A fitted model's guesses for possibly hypothetical materials (not calculations).

[ML-r²SCAN] CaCu2Mn in Fm-3m: ε_1 at 633 nm = -8.7
[ML-r²SCAN] Hf2PtAg in P21/m: ε_1 at 633 nm = -0.8
[ML-r²SCAN] Ga₈LuMg₂Zn₂ in P3m1: ε_1 at 633 nm = -21.0
[ML-r²SCAN] Au₂BaZn in Pnma: ε_1 at 633 nm = -4.7
[ML-r²SCAN] As₂AuSr in Cmcm: ε_1 at 633 nm = 0.9
[ML-r²SCAN] Ag₂Mg₃Ru₁₅Y₂₀ in R3̄m: ε_1 at 633 nm = -2.4
[ML-r²SCAN] CoHf₂Li in P4/mmm: ε_1 at 633 nm = 3.3
[ML-r²SCAN] PPt₅Sc in P4/mmm: ε_1 at 633 nm = 12.3
[ML-r²SCAN] Fe₉Ru₂Ta in P4/mmm: ε_1 at 633 nm = -0.6
[ML-r²SCAN] Ni2Al5 in C2/c: ε_1 at 633 nm = 0.1
[ML-r²SCAN] Ag₈Fe₇MnN₈Sc₁₆ in P4/mmm: ε_1 at 633 nm = 1.9
[ML-r²SCAN] As₂CuNb₆ in P6̄2m: ε_1 at 633 nm = 1.0
[ML-r²SCAN] Sc4Rh2PdIn in R-3m: ε_1 at 633 nm = -1.1
[ML-r2SCAN+rVV10] Ba₂CaInN in P4/nmm: ε_1 at 633 nm = 3.3
[ML-r²SCAN] CaSnZn₂ in Amm2: ε_1 at 633 nm = 1.6
[ML-r²SCAN] Pd₂SiTb in Pnma: ε_1 at 633 nm = 1.3
[ML-r²SCAN] AuCu₂Pd₉ in P4/mmm: ε_1 at 633 nm = -13.6
[ML-r²SCAN] BaAu4ZnIn in I-4m2: ε_1 at 633 nm = -9.2
[ML-r²SCAN] Mg2Sn in P63/mmc: ε_1 at 633 nm = 14.9
[ML-r²SCAN] Pt3HgCd2 in Cmmm: ε_1 at 633 nm = -3.7
[ML-r²SCAN] Zr3Ti6Ni8Ge4Rh9 in R3m: ε_1 at 633 nm = 11.4
[ML-r²SCAN] Cu₃Ni₃Sn in R3̄m: ε_1 at 633 nm = -7.6
[ML-r²SCAN] Y2FeGa8 in P4/mmm: ε_1 at 633 nm = -4.0
[ML-r²SCAN] Y2NiGa3 in Cm: ε_1 at 633 nm = 1.0
[ML-r²SCAN] RhSbTb in Pnma: ε_1 at 633 nm = 5.1
[ML-r²SCAN] Al₃NbSb₁₂ in P6/mmm: ε_1 at 633 nm = 1.2
[ML-r²SCAN] Al2Zn3Rh3 in Pm: ε_1 at 633 nm = -3.2
[ML-r²SCAN] AgGaNi in F4̄3m: ε_1 at 633 nm = -7.0
[ML-r²SCAN] AlCLaRu₂ in Cmcm: ε_1 at 633 nm = 0.6
[ML-r²SCAN] NbPt3Al2 in P4/mmm: ε_1 at 633 nm = -2.4
[ML-r²SCAN] Ga₂LaNi₄ in P4₂/mnm: ε_1 at 633 nm = -6.8
[ML-r²SCAN] Pd₂SnZr in Fm3̄m: ε_1 at 633 nm = 5.8